Approximate values: calculated results with some random noise added.

If approximate HSE06 is used for the (C_Si–H_i) defect complex in zincblende Si0.5Ge0.5 (atomically ordered alloy) (remark: C_Si–H_i can rearrange into a lower defect; C_Si(0) can rearrange into a lower defect), the resulting E_bind (isolated defects minus complex) for neutral pair from neutral constituents is 1.69 eV.
We report the approximate HSE06 E_bind (isolated defects minus complex) for neutral pair from neutral constituents for the (B_Si–O_i) defect complex in beta-Si3N4 (P63/m) (remark: B_Si–O_i(0) can rearrange into a lower defect; B_Si–O_i can rearrange into a lower defect) as about 1.01 eV.
The entry for the (S_O–F_i) defect complex in quartz (SiO2) (P3221) (remark: F_i can rearrange into a lower defect) records the approximate HSE06 E_bind (isolated defects minus complex) for neutral pair from neutral constituents as 2.0 eV.
With approximate HSE06, the E_bind (isolated defects minus complex) for neutral pair from neutral constituents for the (V_Sr–V_Sr) defect complex in antiferrodistortive SrTiO3 (remark: sensitive to the host's soft mode; the perfect host can distort, which the reference lacks; the host may rearrange around v_Sr–v_Sr(0); the host may rearrange around v_Sr(0)) is about 0.50 eV.
The approximate HSE06 result for the E_bind (isolated defects minus complex) for neutral pair from neutral constituents of the (Fe_Ga–V_Ga) defect complex in wurtzite GaN is about -0.03 eV.
If you need the E_bind (isolated defects minus complex) for neutral pair from neutral constituents for Sn on Ge's site next to interstitial Li in diamond-cubic Ge (Fd-3m), approximate HSE06 gives about -0.13 eV.
The E_bind (isolated defects minus complex) for neutral pair from neutral constituents obtained with approximate HSE06 for Mg on Zn's site next to Sn on Ga's site in InGaZnO4 (P2/m, an ordered alloy) is about 0.30 eV.
Result for Ge on Si's site next to interstitial Fe in diamond cubic Si (Fd-3m), approximate HSE06 level, E_bind (isolated defects minus complex) for neutral pair from neutral constituents: about 0.01 eV.
Our approximate HSE06 estimate of the E_bind (isolated defects minus complex) for neutral pair from neutral constituents for the (Zn_In–Zn_In) defect complex in zincblende InP (F-43m) (remark: the host may rearrange around Zn_In–Zn_In(0)) is about 0.71 eV.
When Mg on Ga's site next to Si on Ga's site in zinc-blende GaP (F-43m) is treated with approximate HSE06, the E_bind (isolated defects minus complex) for neutral pair from neutral constituents is 2.4 eV.
Approximate HSE06 puts the E_bind (isolated defects minus complex) for neutral pair from neutral constituents for the (N_O–Cu_i) defect complex in monoclinic HfO2 at 4.16 eV.
Property: E_bind (isolated defects minus complex) for neutral pair from neutral constituents; system: F on O's site next to a vacancy of Ga in beta-Ga2O3 (C2/m) (remark: v_Ga can rearrange into a lower defect); approximate HSE06 value: 3.56 eV.
In the case of the (Sc_Hf–Y_Hf) defect complex in monoclinic ordered Hf0.5Zr0.5O2 (Pc, atomically ordered alloy), the E_bind (isolated defects minus complex) for neutral pair from neutral constituents from approximate HSE06 is 0.33 eV.
